Neural-network predictions for real and hypothetical materials (not calculations).

compound	theory	valence offset (film less substrate) [eV]
tetragonal CuInSe2(110) deposited on orthorhombic FeAs2(101)	ML-r2SCAN+rVV10 with HSE06 band edges	-0.20
tetragonal InGaAs2(100) [zincblende (110)] deposited on tetragonal AlInP2(100) [zincblende (110)]	ML-r2SCAN+rVV10 with HSE06 band edges	0.74
P41212 SiO2(101) on R-3m Ca2AsI(0001)	ML-r2SCAN+rVV10 with HSE06 band edges	-4.41
monoclinic Lu2SiO5(11-1) deposited on orthorhombic SrIn2O4(001)	ML-r2SCAN+rVV10 with HSE06 band edges	-0.36
Fm-3m BaO(100) on R-3c Ba3W2O9(01-12)	ML-r2SCAN+rVV10 with HSE06 band edges	2.33
tetragonal SnO(001) deposited on cubic CaS(100)	ML-r2SCAN+rVV10 with HSE06 band edges	1.10
rhombohedral NaScO2(0001) deposited on orthorhombic LaYO3(110)	ML-r2SCAN+rVV10 with HSE06 band edges	0.10
orthorhombic Sr2PdO3(001) deposited on orthorhombic Sc2S3(001)	ML-r2SCAN+rVV10 with HSE06 band edges	-0.36